Surrogate-model predictions

Within ML-predicted r2SCAN+rVV10, the V2O5(001)–Nb(110) interface (remark: this method failed a lab check: a work of adhesion's change between two substrates) is found to have a work of separation of 3.3 J/m^2.

a TmOI(001)/BiFeO3(11-20) stack was studied in ML-predicted r2SCAN+rVV10, where its work of separation equals 0.3 J/m^2.

a Hf(10-10)/Au(110) stack was studied in ML-predicted r2SCAN+rVV10, where its work of separation equals 4.2 J/m^2.

a TiB2(10-11)/SrMg2Bi2(0001) stack was studied in ML-predicted r2SCAN+rVV10 (remark: this method failed a lab check: work of separation), where its work of separation equals 1.5 J/m^2.

Within ML-predicted r2SCAN+rVV10, the B-ended AlB2(0001)–NiAl(110) interface (remark: this method has passed no lab check, and failed one on pairs that react) is found to have a work of separation of 3.2 J/m^2.

Within ML-predicted r2SCAN+rVV10, I4/mmm TiAl3(101) on P6/mmm TaB2(0001) is found to have a work of separation of 4.1 J/m^2.

a BiOF(001)/ZnAl2Se4(001) stack was studied in ML-predicted r2SCAN+rVV10, where its work of separation equals 0.6 J/m^2.

Within ML-predicted r2SCAN+rVV10, a Fe(100)/Na4OI2(001) stack (remark: this method failed a lab check: work of separation) is found to have a work of separation of 0.4 J/m^2.

Within ML-predicted r2SCAN+rVV10, a Bi2Ru2O7(100)/Ba2OTe(001) stack (remark: this method failed a lab check: work of separation) is found to have a work of separation of 1.1 J/m^2.

a BeSe(110)/AcOBr(001) stack was studied in ML-predicted r2SCAN+rVV10, where its work of separation equals 0.2 J/m^2.

Within ML-predicted r2SCAN+rVV10, a TbZn(100)/In(101) stack is found to have a work of separation of 2.1 J/m^2.

a RbHoS2(0001)/TiS2(0001) stack was studied in ML-predicted r2SCAN+rVV10, where its work of separation equals 0.4 J/m^2.

Within ML-predicted r2SCAN+rVV10, the MoO2(100)–TiAl(101) interface (remark: this method has passed no lab check, and failed one on pairs that react) is found to have a work of separation of 2.8 J/m^2.

Within ML-predicted r2SCAN+rVV10, a MgAg(111)/Cu(111) stack is found to have a work of separation of 2.4 J/m^2.

Within ML-predicted r2SCAN+rVV10, a TiO2(100) [P4_2/mnm]/LaNbO4(010) stack is found to have a work of separation of 0.7 J/m^2.

a ZrNi3(0001)/ZrB2(10-11) stack was studied in ML-predicted r2SCAN+rVV10, where its work of separation equals 4.1 J/m^2.

the V2C(111)–Au(001) interface was studied in ML-predicted r2SCAN+rVV10 (remark: this method has passed no lab check, and failed one on pairs that react), where its work of separation equals 3.2 J/m^2.

Within ML-predicted r2SCAN+rVV10, a V(110)/Tc(10-10) stack is found to have a work of separation of 5.8 J/m^2.

Within ML-predicted r2SCAN+rVV10, P-1 HfZrO4(001) [baddeleyite (001)] on R-3 MgTiO3(01-12) is found to have a work of separation of 2.7 J/m^2.

a Fe(110)/Nb3Au(100) stack was studied in ML-predicted r2SCAN+rVV10, where its work of separation equals 4.3 J/m^2.

a HoMg(100)/Zr2Si(101) stack was studied in ML-predicted r2SCAN+rVV10, where its work of separation equals 2.6 J/m^2.

the B2O3(01−11)–Ni(111) interface was studied in ML-predicted r2SCAN+rVV10 (remark: this method failed a lab check: a work of adhesion's change between two substrates), where its work of separation equals 0.6 J/m^2.

Within ML-predicted r2SCAN+rVV10, a Sb2Te(0001)/PtSe2(0001) stack is found to have a work of separation of 0.3 J/m^2.

a Li(111)/Pt(100) stack was studied in ML-predicted r2SCAN+rVV10, where its work of separation equals 4.1 J/m^2.

Within ML-predicted r2SCAN+rVV10, an AlP(110)/Na4OI2(001) stack is found to have a work of separation of 0.2 J/m^2.

a SrPd2(111)/Mg2PN3(100) stack was studied in ML-predicted r2SCAN+rVV10 (remark: this method failed a lab check: work of separation), where its work of separation equals 1.2 J/m^2.

the Sr-ended SrVO3(001)–Cd(0001) interface was studied in ML-predicted r2SCAN+rVV10 (remark: this method has passed no lab check, and failed one on pairs that react), where its work of separation equals 0.7 J/m^2.

Within ML-predicted r2SCAN+rVV10, a Nb2C(100)/Ta3B2(100) stack is found to have a work of separation of 4.7 J/m^2.

a Ti3SiC2(0001)/Ru(0001) stack was studied in ML-predicted r2SCAN+rVV10, where its work of separation equals 5.3 J/m^2.

Within ML-predicted r2SCAN+rVV10, Cmc21 WP2(010) on P63/mmc Ti3Al(10-10) is found to have a work of separation of 3.6 J/m^2.

Within ML-predicted r2SCAN+rVV10, F-43m TmNiSb(110) on P-3m1 MgO2H2(0001) is found to have a work of separation of 0.7 J/m^2.

a TiAl3(101)/AlSb(110) stack was studied in ML-predicted r2SCAN+rVV10 (remark: this method failed a lab check: work of separation), where its work of separation equals 1.9 J/m^2.